Machine-learning estimates, not calculations

Formula; Case; Method; E_bind ((Ga_Sc–Ga_Sc)⁰ from Ga_Sc⁰ + Ga_Sc⁰, positive if bound) [eV]
bixbyite O₃Sc₂; Ga–Ga complex (Ga_Sc–Ga_Sc); surrogate HSE; 0.1